According to ML-r2SCAN, Ca3N2 in Pmmm has an average linear thermal expansion coefficient at room temperature of 11.6 ppm/°C. According to ML-r2SCAN, quasi-harmonic to first order, Zr9Si3N16 in Imma has a mean linear thermal expansion coefficient at room temperature from r2SCAN of 6.6 ppm/°C.